ML-r²SCAN predicts that Al10MgO18V in Iba2, #45 (temp. 300 K) has an isotopically pure lattice thermal conductivity of 16.5 W/(m K).